| crystal | space group | case | theory | remark | result |
|---|---|---|---|---|---|
| Ag3TiTe4 | Cmmm | - | ML-r2SCAN+rVV10 | - | formation enthalpy -0.28 eV atom⁻¹ |
| Y5Mg4Ag | P4/mmm | - | ML-r2SCAN+rVV10, quasi-harmonic to first order | - | r²SCAN orientation-averaged coefficient of linear thermal expansion at 300 K 12.6 ppm/°C |
| Sr2HfThO6 | P21/c | H at an interstitial site (H_{i}) | an ML model of the study of a defect (r2SCAN, against HSE06's band edges) | further charges may be stable | defect formation energy at mid-gap under the most favorable growth conditions 0.98 eV |
| La3Al5 | Cmcm | - | ML-r2SCAN | - | shear elastic modulus 31.8 GPa |